Properties predicted by machine learning for known or invented materials (not first-principles results):

ML-DFT-r2SCAN run on Th3Sc8 (C2/m) finished: intensity reflection coefficient at 650 nm = 62.6 %
ML-DFT-r2SCAN run on SrZn3Ni (Pm-3m) finished: intensity reflection coefficient at 650 nm = 45.5 %
ML-DFT-r2SCAN run on YZr2RhPt2Sn3 (Amm2) finished: intensity reflection coefficient at 650 nm = 51.4 %
ML-r2SCAN+rVV10 run on Sr3Sn2S3 (C2/m) finished: intensity reflection coefficient at 650 nm = 32.2 %
ML-DFT-r2SCAN run on SrPdZn2 (R-3m) finished: intensity reflection coefficient at 650 nm = 70.8 %
ML-DFT-r2SCAN run on HoGa2Si2 (I4/mmm) finished: intensity reflection coefficient at 650 nm = 64.8 %
ML-DFT-r2SCAN run on Sc2Rh4Pd2B (I4/mmm) finished: intensity reflection coefficient at 650 nm = 53.5 %
ML-DFT-r2SCAN run on Ta3Ir2Co (P4/mmm) finished: intensity reflection coefficient at 650 nm = 48.2 %